Values estimated by a neural network.

Crystal, Space group, Case, Theory, Remark, Result
Ti4P3 deposited on indium arsenide (110), -, -, ML-r²SCAN, -, interface energy 0.94 J/m²
a-Hf0.71Zr0.2Y0.09O0.998N0.638, -, -, ML-r2SCAN+rVV10, a learned potential made the glass, Young's modulus 154 GPa
ErAu deposited on gallium nitride (0001), -, -, ML-r2SCAN with HSE06 band edges, this method failed a lab check; 4f levels left out, electron barrier 1.08 eV
AgCuHgTiS4, I-4, "Sc_Ti defect, defect formation energy minimized over growth conditions", ML-r2SCAN with HSE06 band edges, further charges may be stable, formation energy with Fermi level in mid gap 0.82 eV
Al0.8125Ga0.1875As0.75Sb0.25/In0.5Al0.1875Ga0.3125As heterojunction (substrate: InP(110)), -, -, ML-HSE06 with spin–orbit coupling, this method failed a lab check, hole barrier from the first layer into the second 0.03 eV
strontium cyanamide (11-20) on a sodium peroxide (10-10) substrate, -, -, ML-r2SCAN+rVV10, this method failed a lab check, work of separation 1.05 J/m²
CoFeAl, R-3m, -, ML-r²SCAN, -, shear modulus 97 GPa
GaN(110) surface, F-43m, -, ML-r²SCAN, -, adsorption energy of H2O by r2SCAN -1.21 eV
Rb4NbO4, I-4, -, ML-r2SCAN+rVV10, -, predicted band gap 0.00 eV
Rb2AgGa3F12, R-3m, -, ML-HSE, -, predicted band gap 4.83 eV
Cd0.6875Hg0.3125S/Hg0.0625Zn0.9375S0.125Te0.875 heterojunction (substrate: InP(001)), -, -, ML-HSE06 with spin–orbit coupling, this method failed a lab check, electron barrier from the first layer into the second 1.40 eV
FeGeS2(102) surface, Pbcm, -, ML-r2SCAN+rVV10, -, work function 4.90 eV